# ML estimates for materials that may not exist (not simulated directly)

When K3SrCa3Sc3Se16 (P4/nbm, #125) (temperature: 300) is calculated with ML-r2SCAN+rVV10, the mean lattice thermal conductivity with one isotope of each element at 300 K by the Boltzmann equation in r2SCAN is 1.25 W/(m K).

We ran ML-HSE06 on the Ge5Si3(100) surface (P-43m, #215) (from the bulk band edges) and found that its ionization energy is 4.98 eV.

We ran ML-r²SCAN on MgIn2Al (P4/mmm) and found that its shear modulus is 15.7 GPa.

We ran an ML model of the study of adsorption in HSE06+D4 (starting from r2SCAN's structures) on the Ni5Rh2Ir(001) surface (I4/mmm, #139) and found that its adsorption energy of O by HSE06+D4 is 0.18 eV.

We ran ML-r²SCAN on the Co–Mo antisite pair in CoMo (P213, #198) (charge: 0) and found that its energy to exchange two nearby atoms is 1.14 eV.

When GeSe(001) with a RbTmO2(10-14) overlayer is calculated with ML-r2SCAN+rVV10 with HSE06 band edges (remark: 4f levels left out), the valence offset (film less substrate) is -1.92 eV.

When the V(N)^{0} defect in Mg2Mn(CN2)3 (P63/mcm, #193) (N-rich regime) is calculated with ML-r²SCAN, the defect formation energy is 3.22 eV.

We ran ML-r2SCAN+rVV10 with HSE06 band edges on the Mo(110)–LaGaO3(120) (orthorhombic perovskite type) interface and found that its electron barrier is 1.95 eV.

When the Ta4Au4C3(0001) surface (R-3m, #166) is calculated with ML-r²SCAN, the surface energy is 0.97 J/m2.

When V2Ga5/Cd2SeTe(001) is calculated with ML-r2SCAN with HSE06 band edges (remark: this method failed a lab check), the electron barrier is 0.01 eV.

We ran ML-PBEsol on Y15Si2Ge3Se10 (P4mm, #99) and found that its phonon-limited resistivity at 300 K is 24.1 μΩ cm.

When LiCdP (P4/nmm, #129) is calculated with ML-r²SCAN, the hole mass is 0.42 m_e.

We ran ML-HSE06 on the MgNi2O3(001) surface (Immm, #71) (from the bulk band edges) and found that its ionization energy is 5.68 eV.

We ran ML-r2SCAN+rVV10 on InNbO4(010) with a ScSi(111) overlayer (remark: this method failed a lab check) and found that its work of separation is 1.72 J/m².

We ran ML-r2SCAN+U+rVV10 and HSE06 on Tl3W2I9 (P63/mmc, #194) and found that its static permittivity is 12.2.

We ran ML-r²SCAN on Ru3Hf on an a-HfO2 substrate, with 4.5 interfacial O atoms per nm² (remark: a learned potential made the glass; this method failed a lab check) and found that its effective work function is 4.44 eV.

When a-Si–La–Al–O–N (20.9 at.% Si, 13.2 at.% La, 2.6 at.% Al, 59.6 at.% O and 3.8 at.% N) is calculated with ML-r²SCAN (remark: a learned potential made the glass), the predicted gap with tail states is 4.00 eV.

When amorphous Al58Co23Sn19 oxide is calculated with ML-r2SCAN with HSE06's shift (remark: a learned potential made the glass; this method failed a lab check), the predicted Tauc gap is 3.91 eV.

We ran ML-r2SCAN+rVV10 with HSE06 band edges on the Ag(001)–MgF2(101) (rutile type) interface and found that its electron barrier is 2.90 eV.

We ran ML-r2SCAN on a learned potential's paths on vacancy-mediated O self-diffusion in Cs2NpIr3O12 (R-3m, #166) (path: the easiest) and found that its migration barrier is 1.30 eV.

When the BiOS(101) surface (I4/mmm, #139) (from the bulk band edges) is calculated with ML-HSE06, the ionization energy is 4.44 eV.

We ran ML-r2SCAN with HSE06 band edges on Se on Zn's site in Zn2TeSe (Cm) (remark: further charges may be stable) and found that its transition level above valence band (0/-1) is 1.34 eV.

When ZrSn3O8 (Pnn2) is calculated with ML-r²SCAN, the bulk modulus is 205 GPa.

When Ca6SiO8 (Fm-3m, #225) (for T = 300 K) is calculated with ML-r2SCAN+U, the isotopically pure lattice thermal conductivity is 8.0 W/(m K).